crystal  space group  system  theory  formation energy of a pair of neighbouring anti-site defects [eV]
SmCa5As3  Cmcm, #63  single As ↔ Ca site swap, charge: 0  ML-DFT (r2SCAN)  4.06
Bi2Te2Se  R-3m, #166  single Bi ↔ Te site swap, charge: 0  ML-r²SCAN+rVV10  1.57